Sr5In2Se6 [R-3m], Sr vacancy; ML-DD-RSH-CAM (remark: further charges may be stable); E(−/0) - E_VBM 0.2 eV